Rough figures, taken from calculations and perturbed at random.

Approximate HSE06+SOC conduction band lineup (In₀.₀₆₂₅Al₀.₉₃₇₅Sb measured from Al₀.₆₂₅Ga₀.₃₇₅Sb) for Al0.625Ga0.375Sb/In0.0625Al0.9375Sb on GaSb(001): 0.18 eV.
If approximate r2SCAN with HSE06 band edges is used for a film of Er₃Si₅ on Si(001), with N segregation (remark: this method failed its lab check; 4f levels left out), the resulting n-type Schottky barrier is about 0.58 eV.
The approximate HSE06 functional places the (0/2-) thermodynamic transition level below the conduction band edge for a Zr–H defect pair (Zr_Sc–Hᵢ) in cubic Sc₂O₃ (Ia3̄) at about 0.7 eV.
The approximate r2SCAN prediction for the diffusion activation energy of vacancy-mediated Zn diffusion on the Ti sublattice in hcp Ti (P6₃/mmc) is about 2.97 eV.
For the (3+/2+) thermodynamic transition level above the valence band edge for a S–F defect pair (S_O–Fᵢ) in monoclinic HfO₂ (remark: S_O–F_i(+3) can rearrange into a lower defect; S_O–F_i can rearrange into a lower defect; the host may rearrange around S_O–F_i(+3)), the approximate HSE06 value is about 1.44 eV.
According to approximate r2SCAN, the 3D migration energy E_m (upper bound) for Cr interstitial migration in wurtzite BeO (P6₃mc, triply positive, unpaired electrons: 3) equals about 2.55 eV.
Approximate r2SCAN | Mo interstitial migration in wurtzite AlN (P6₃mc, doubly positive, unpaired electrons: 2) | 3D migration energy E_m (upper bound) | 3.12 eV
Here the migration energy (E_m) for three-dimensional transport for P interstitial migration in rock salt MgO (Fm3̄m, singly negative) is given by approximate HSE06 as 1.95 eV.
If you need the ΔE_m ([1 0 0] direction) for P migration by the interstitial mechanism in HfZrO4 (Pc, ordered ferroelectric, charge +5) (remark: r2SCAN's barrier changed by -0.33 eV from the smaller supercell to the larger, so it may not be converged in the cell's size), approximate HSE06 gives 1.5 eV.
The approximate HSE06 number for the E_b (n-type limit, E_F = E_c, > 0 is attractive) of a vacancy–H defect pair (V_S–Hᵢ) in 2H-MoS₂ is 2.1 eV.
The approximate HSE06 data give the (0/1-) thermodynamic transition level above the valence band edge for a S–Na defect pair (S_O–Naᵢ) in quartz (SiO₂) (P3₂21) as 5.37 eV.
We consider Sb on Si's site next to Sb on Si's site in zinc-blende SiGe (F-43m, an ordered alloy), for which the approximate HSE06 E_b ((Sb_Si-Sb_Si)²⁺ formed from Sb_Si¹⁺ + Sb_Si¹⁺, > 0 is attractive) is about -0.17 eV.
The valence band lineup (In₀.₀₆₂₅Al₀.₁₂₅Ga₀.₈₁₂₅N measured from In₀.₁₂₅Al₀.₅Ga₀.₃₇₅N) obtained with approximate HSE06+SOC for In₀.₀₆₂₅Al₀.₁₂₅Ga₀.₈₁₂₅N/In₀.₁₂₅Al₀.₅Ga₀.₃₇₅N, coherently strained to (0001)-oriented GaN (remark: this method failed a lab check: barrier for holes) is 0.4 eV.
The table lists the approximate HSE06 (0/1-) thermodynamic transition level below the conduction band edge for a Cl–vacancy defect pair (Cl_Se–V_Se) in 2H-WSe₂ as about 0.17 eV.
